Surrogate-model predictions

Calculations on Pm-3n Mo3Ga(100) on Pm-3n Nb3Pt(110) with surrogate r²SCAN+rVV10 yield a work of separation W_sep of 4.9 J/m2.
Calculations on Nb₅Si₃(110)/InTe(110) with surrogate r²SCAN+rVV10 yield a work of separation W_sep of 2.5 J/m2.
Calculations on R-3m SrZrN2(10-14) on Immm Li2PdO2(011) with surrogate r²SCAN+rVV10 yield a work of separation W_sep of 0.8 J/m2.
With surrogate r²SCAN+rVV10, we obtain for HoTe(100)/ScSb(100) a work of separation W_sep of 1.3 J/m2.